| formula | functional | remark | Young's modulus E [GPa] |
|---|---|---|---|
| glassy In₂Sb₆₆Te₃₂ | ML-r²SCAN+rVV10 | a learned potential made the glass | 26 |